crystal  symmetry  case  method  remark  result
YF3  P63/m  interstitial Zn, in the growth that favours it most  ML-r2SCAN with HSE06 band edges  further charges may be stable  defect formation energy E^f for a mid-gap Fermi level 0.41 eV
caesium telluride  Pnma  point defect H_i  an ML model of the study of a defect (r2SCAN+rVV10, against HSE06's band edges)  further charges may be stable  ΔH_f of the defect at E_F = E_VBM + E_g/2 in its most favorable growth limit 1.58 eV
VNF2  Cmc21  N vacancy, in the growth that favours it most  ML-r2SCAN+rVV10 with HSE06 band edges  further charges may be stable  defect formation energy E^f for a mid-gap Fermi level 0.96 eV
NpK4S5  I4/m  point defect V_Np, in the growth that favours it most  ML-r2SCAN+rVV10 with HSE06 band edges  further charges may be stable  defect formation energy E^f for a mid-gap Fermi level 2.75 eV
CdGeAsP  Cc  point defect O_As, in the growth that favours it most  ML-r2SCAN with HSE06 band edges  further charges may be stable  defect formation energy E^f for a mid-gap Fermi level 2.02 eV
sodium yttrium sulfide  R-3m  point defect V_S, in the growth that favours it most  ML-r2SCAN+rVV10 with HSE06 band edges  further charges may be stable  defect formation energy E^f for a mid-gap Fermi level -0.24 eV
BeAl2O4  P2  Ti on Al's site, in the growth that favours it most  ML-r2SCAN with HSE06 band edges  further charges may be stable  defect formation energy E^f for a mid-gap Fermi level 0.81 eV
Ir2GaScS6  P21/m  point defect S_i, in the growth that favours it most  ML-r2SCAN with HSE06 band edges  further charges may be stable  defect formation energy E^f for a mid-gap Fermi level 1.99 eV